Estimated by a model fitted to DFT

compound	theory	work of separation [J/m²]
cubic TbHg(110) covered by cubic NdTe(100)	estimated r2SCAN+rVV10	1.42